Within ML-r²SCAN, BaLa2MoO6 in P21 is found to have an electron effective mass m* of 6.7 m₀. Ca3Sr4Ba2S9 in Immm, no. 71 was studied in ML-r2SCAN+rVV10, where its electron effective mass m* equals 0.48 m₀. Rb6Li2Te3OsBr24 in Pmmn, no. 59 was studied in ML-r2SCAN+rVV10, where its electron effective mass m* equals 5.4 m₀. Within ML-r²SCAN, LiTmSe2 in R-3m is found to have an electron effective mass m* of 0.44 m₀.